{"formula": "In0.9375Ga0.0625As/AlAs heterojunction, (110) orientation, at the in-plane lattice constant of InP", "xc": "ML-HSE06 with spin–orbit coupling", "remark": "this method failed a lab check", "Ev(first layer) - Ev(second layer) [eV]": 0.58}
{"formula": "In0.125Ga0.875As/GaP0.25Sb0.75 heterojunction, (001) orientation, at the in-plane lattice constant of GaAs", "xc": "ML-HSE06 with spin–orbit coupling", "remark": "this method failed a lab check", "Ev(first layer) - Ev(second layer) [eV]": -0.77}
{"formula": "Al0.5625Ga0.4375P0.6875Sb0.3125/Al0.125Ga0.875As0.8125P0.1875 heterojunction, (110) orientation, at the in-plane lattice constant of In0.77Ga0.23P", "xc": "ML-HSE06 with spin–orbit coupling", "remark": "this method failed a lab check", "Ev(first layer) - Ev(second layer) [eV]": 0.01}
{"formula": "In0.625Ga0.375As/Hg0.0625Cd0.9375S heterojunction, (001) orientation, at the in-plane lattice constant of InP", "xc": "ML-HSE06 with spin–orbit coupling", "remark": "this method failed a lab check", "Ev(first layer) - Ev(second layer) [eV]": 1.30}
{"formula": "Si0.9375Sn0.0625/Si0.59375Ge0.40625 on GaP(110)", "xc": "ML-HSE06 with spin–orbit coupling", "remark": "this method failed a lab check", "Ev(first layer) - Ev(second layer) [eV]": -0.16}
{"formula": "Al0.25Ga0.75As0.9375Sb0.0625/In0.125Al0.875As0.625P0.375 heterojunction, (001) orientation, at the in-plane lattice constant of GaAs", "xc": "ML-HSE06 with spin–orbit coupling", "remark": "this method failed a lab check", "Ev(first layer) - Ev(second layer) [eV]": 0.62}
{"formula": "In0.25Ga0.75As0.0625Sb0.9375/AlAs heterojunction, (001) orientation, at the in-plane lattice constant of GaSb", "xc": "ML-HSE06 with spin–orbit coupling", "remark": "this method failed a lab check", "Ev(first layer) - Ev(second layer) [eV]": 0.88}
{"formula": "AlAs0.625Sb0.375/In0.375Al0.5625Ga0.0625As heterojunction, (110) orientation, at the in-plane lattice constant of In0.1875Ga0.8125As", "xc": "ML-HSE06 with spin–orbit coupling", "remark": "this method failed a lab check", "Ev(first layer) - Ev(second layer) [eV]": 0.26}
{"formula": "Zn0.375Cd0.625Se/In0.6875Ga0.3125P on InP(001)", "xc": "ML-HSE06 with spin–orbit coupling", "remark": "this method failed a lab check", "Ev(first layer) - Ev(second layer) [eV]": -0.44}
{"formula": "InAs/In0.5625Ga0.4375As heterojunction, (001) orientation, at the in-plane lattice constant of In0.25Al0.75As", "xc": "ML-HSE06 with spin–orbit coupling", "remark": "this method failed a lab check", "Ev(first layer) - Ev(second layer) [eV]": 0.14}
{"formula": "In0.1875Ga0.8125As0.9375Sb0.0625/In0.5Ga0.5As heterojunction, (110) orientation, at the in-plane lattice constant of Ge", "xc": "ML-HSE06 with spin–orbit coupling", "remark": "this method failed a lab check", "Ev(first layer) - Ev(second layer) [eV]": 0.00}
{"formula": "AlAs0.9375P0.0625/In0.75Ga0.25P heterojunction, (110) orientation, at the in-plane lattice constant of GaAs", "xc": "ML-HSE06 with spin–orbit coupling", "remark": "this method failed a lab check", "Ev(first layer) - Ev(second layer) [eV]": -0.24}
{"formula": "In0.9375Al0.0625As0.875Sb0.125/AlSb heterojunction, (001) orientation, at the in-plane lattice constant of GaP0.0625Sb0.9375", "xc": "ML-HSE06 with spin–orbit coupling", "remark": "this method failed a lab check", "Ev(first layer) - Ev(second layer) [eV]": -0.13}
{"formula": "InAs0.75Sb0.25/Al0.625Ga0.375As0.5625Sb0.4375 on In0.625Al0.375As(001)", "xc": "ML-HSE06 with spin–orbit coupling", "remark": "this method failed a lab check", "Ev(first layer) - Ev(second layer) [eV]": 0.35}
{"formula": "Zn0.125Cd0.875S0.25Se0.75/InP0.875Sb0.125 heterojunction, (110) orientation, at the in-plane lattice constant of GaSb", "xc": "ML-HSE06 with spin–orbit coupling", "remark": "this method failed a lab check", "Ev(first layer) - Ev(second layer) [eV]": -0.80}
{"formula": "InP/Al0.8125Ga0.1875Sb on InP0.9375Sb0.0625(110)", "xc": "ML-HSE06 with spin–orbit coupling", "remark": "this method failed a lab check", "Ev(first layer) - Ev(second layer) [eV]": -0.97}
{"formula": "InP/In0.0625Al0.9375As heterojunction, (001) orientation, at the in-plane lattice constant of GaAs0.3125Sb0.6875", "xc": "ML-HSE06 with spin–orbit coupling", "remark": "this method failed a lab check", "Ev(first layer) - Ev(second layer) [eV]": -0.11}
{"formula": "In0.25Ga0.75As0.625P0.375/MgS heterojunction, (001) orientation, at the in-plane lattice constant of GaAs", "xc": "ML-HSE06 with spin–orbit coupling", "remark": "this method failed a lab check", "Ev(first layer) - Ev(second layer) [eV]": 2.40}
{"formula": "Zn0.8125Cd0.1875S0.625Te0.375/Si0.9375Ge0.0625 heterojunction, (001) orientation, at the in-plane lattice constant of Ge", "xc": "ML-HSE06 with spin–orbit coupling", "remark": "this method failed a lab check", "Ev(first layer) - Ev(second layer) [eV]": -0.40}
{"formula": "In0.5625Al0.4375As0.9375P0.0625/Al0.4375Ga0.5625Sb heterojunction, (001) orientation, at the in-plane lattice constant of GaAs0.1875Sb0.8125", "xc": "ML-HSE06 with spin–orbit coupling", "remark": "this method failed a lab check", "Ev(first layer) - Ev(second layer) [eV]": -0.70}
{"formula": "AlAs0.6875Sb0.3125/Ge on InP(001)", "xc": "ML-HSE06 with spin–orbit coupling", "remark": "this method failed a lab check", "Ev(first layer) - Ev(second layer) [eV]": -0.86}
{"formula": "Ge/ZnS heterojunction, (001) orientation, at the in-plane lattice constant of ZnSe", "xc": "ML-HSE06 with spin–orbit coupling", "remark": "this method failed a lab check", "Ev(first layer) - Ev(second layer) [eV]": 1.92}
{"formula": "AlAs0.4375Sb0.5625/In0.75Al0.25P heterojunction, (001) orientation, at the in-plane lattice constant of InP", "xc": "ML-HSE06 with spin–orbit coupling", "remark": "this method failed a lab check", "Ev(first layer) - Ev(second layer) [eV]": 0.57}
{"formula": "In0.4375Ga0.5625As/Al0.875Ga0.125P0.5625Sb0.4375 heterojunction, (001) orientation, at the in-plane lattice constant of AlP", "xc": "ML-HSE06 with spin–orbit coupling", "remark": "this method failed a lab check", "Ev(first layer) - Ev(second layer) [eV]": 0.12}
{"formula": "Si0.03125Ge0.96875/Si0.96875Sn0.03125 on GaAs(001)", "xc": "ML-HSE06 with spin–orbit coupling", "remark": "this method failed a lab check", "Ev(first layer) - Ev(second layer) [eV]": 0.54}
{"formula": "MgS0.1875Se0.8125/Al0.8125Ga0.1875As0.125Sb0.875 on GaAs(001)", "xc": "ML-HSE06 with spin–orbit coupling", "remark": "this method failed a lab check", "Ev(first layer) - Ev(second layer) [eV]": -2.49}
{"formula": "In0.1875Al0.375Ga0.4375As/Si0.59375Ge0.3125Sn0.09375 heterojunction, (110) orientation, at the in-plane lattice constant of Ge", "xc": "ML-HSE06 with spin–orbit coupling", "remark": "this method failed a lab check", "Ev(first layer) - Ev(second layer) [eV]": -0.36}
{"formula": "Ge/Zn0.5Cd0.5S heterojunction, (001) orientation, at the in-plane lattice constant of AlP", "xc": "ML-HSE06 with spin–orbit coupling", "remark": "this method failed a lab check", "Ev(first layer) - Ev(second layer) [eV]": 2.11}
{"formula": "Cd0.6875Mg0.3125Te/InSb on GaSb(001)", "xc": "ML-HSE06 with spin–orbit coupling", "remark": "this method failed a lab check", "Ev(first layer) - Ev(second layer) [eV]": -1.04}
{"formula": "In0.3125Ga0.6875P/Zn0.9375Mg0.0625S0.75Te0.25 heterojunction, (001) orientation, at the in-plane lattice constant of GaAs", "xc": "ML-HSE06 with spin–orbit coupling", "remark": "this method failed a lab check", "Ev(first layer) - Ev(second layer) [eV]": 0.28}
{"formula": "AlAs/In0.5625Al0.4375P heterojunction, (001) orientation, at the in-plane lattice constant of GaAs0.8125P0.1875", "xc": "ML-HSE06 with spin–orbit coupling", "remark": "this method failed a lab check", "Ev(first layer) - Ev(second layer) [eV]": 0.16}
{"formula": "InAs0.875P0.125/Ge0.9375Sn0.0625 heterojunction, (110) orientation, at the in-plane lattice constant of Ge", "xc": "ML-HSE06 with spin–orbit coupling", "remark": "this method failed a lab check", "Ev(first layer) - Ev(second layer) [eV]": -0.33}